ML-r2SCAN meta-GGA predicts that LiMoWN3 (space group #9) has a magnetisation of 0.008 T.